# Predictions of a model fitted to DFT for possibly hypothetical materials (not simulated directly)

compound  symmetry  functional  estimated band gap E_g [eV]
triclinic C7H6AuCl3As2  P-1, No. 2  ML-r2SCAN+rVV10  2.67